Formula & Space group & Theory & Remark & Highest-frequency Γ mode without LO–TO splitting [cm-1] \\
\hline
rhombohedral Bi₂Te₃ (bismuth telluride) & R3̄c, No. 167 & ML-r2SCAN+rVV10 & without LO-TO splitting & 138 \\
monoclinic K₂Zn₃CdTe₈ & P2₁/m, No. 11 & ML-r2SCAN+rVV10 & without LO-TO splitting & 212 \\
triclinic Sn₂Ge₂Se₅S₄ & P1, No. 1 & ML-r2SCAN+rVV10 & without LO-TO splitting & 394 \\
tetragonal Cs₂RbIrO₄ & I4̄m2, No. 119 & ML-r2SCAN & without LO-TO splitting & 759 \\